Surrogate-model predictions

ML-HSE06 run on monoclinic HfO2 [P21/c], interstitial Ni next to interstitial O finished: pairing energy ((Ni_{i}–O_{i})′′ from Ni_{i}^{×} + O_{i}′′, positive = bound) = 0.53 eV